The numbers that follow are not calculations or measurements: all are machine-learned estimates of what the specified method would give. Some random noise has been added.

Estimated r²SCAN work of separation (relaxed separated slabs minus the joined interface, per unit area, with the impurity on its preferred side) for the Co(0001)/WSi2(001) (molybdenum disilicide structure) stack with 11.4 atoms/nm² of oxygen between the layers (remark: not checked against measurements): 1.45 J/m2.
The estimated r²SCAN+rVV10 value of the work of separation (relaxed separated slabs minus the joined interface, per unit area, with the impurity on its preferred side) for the Pb(001)-on-Mo2C(111) (ζ-Fe2N structure) interface carrying 4.8e14 boron atoms per square centimetre (remark: this method has passed no lab check, and failed one on pairs that react) is 1.7 J/m2.
For W(110) on Sc2O3(110) (bixbyite structure) with 7.3 oxygen atoms per square nanometre trapped beneath the film (remark: not checked against measurements), we find the estimated r²SCAN work of separation after relaxation to be about 1.3 J/m2.
If estimated r²SCAN+rVV10 is used for the Tl(0001)/SnO2-terminated BaSnO3(001) (cubic perovskite structure) junction incorporating fluorine at 1/3 monolayer coverage (remark: this method failed a lab check: a work of adhesion's change between two substrates), the resulting work of separation (relaxed separated slabs minus the joined interface, per unit area, with the impurity on its preferred side) is about 1.1 J/m2.
This section concerns RuAl(110) on W2C(101) (ζ-Fe2N structure) with a sheet density of 4.7e14 oxygen atoms per cm² between them (remark: this method has passed no lab check, and failed one on pairs that react), whose relaxed work of separation (cost per unit area of detaching the film, with the impurity on the more favourable face) in estimated r²SCAN+rVV10 is 2.0 J/m2.
Turning to the W(110)/Ta-terminated TaN(10-12) (tungsten carbide structure) stack with a sheet density of 3.5e14 hydrogen atoms per cm² between the layers (remark: this method has passed no lab check, and failed one on pairs that react), the estimated r²SCAN+rVV10 work of separation amounts to 4.20 J/m2.
Estimated r²SCAN+rVV10 impurity-modified work of separation for the interface between NiAl(110) and LaScO3(100) (orthorhombic perovskite structure) containing 0.62 ML of phosphorus (remark: this method failed a lab check: a work of adhesion's change between two substrates): about 0.9 J/m2.
This section concerns Pt(001) on RuO2(110) (rutile structure) with 7.1 atoms/nm² of oxygen trapped beneath the film (remark: not checked against measurements), whose relaxed interfacial work of separation in estimated r²SCAN is 1.0 J/m2.
Checked the estimated r²SCAN+rVV10 relaxed separation energy per unit area for Ta(110) on HfO2(001) (tetragonal zirconia structure) with 11.8 atoms/nm² of magnesium where the two meet (remark: this method failed a lab check: a work of adhesion's change between two substrates) and got 1.71 J/m2.
